Hf8Zr24SnC3N28 (space group No. 57) / ML-DFT-r2SCAN / resistivity times mean free path 14.5 ×10⁻¹⁶ Ω m²
Mg2ZrZn (space group No. 47) / ML-DFT-r2SCAN / resistivity times mean free path 16.0 ×10⁻¹⁶ Ω m²
ScTaYbC (space group No. 160) / ML-DFT-r2SCAN / resistivity times mean free path 25.0 ×10⁻¹⁶ Ω m²
Ca2Y3In5 (space group Cmc21) / ML-DFT-r2SCAN / resistivity times mean free path 30.6 ×10⁻¹⁶ Ω m²